Predictions of a model fitted to DFT for known or invented materials (not simulated directly).

CuLaSeS (space group C2/m), at 300 K; ML-r2SCAN; isochoric heat capacity: 1.69 MJ/(m³ K)
Mn15Si8O32 (space group P1), at T = 300 K; ML-r2SCAN+U; isochoric heat capacity: 2.59 MJ/(m³ K)
As2S3 (space group R-3), at 300 K; ML-r2SCAN; isochoric heat capacity: 1.51 MJ/(m³ K)
Ca5Te4Se (space group R3m), at 300 K; ML-r2SCAN+rVV10; isochoric heat capacity: 0.97 MJ/(m³ K)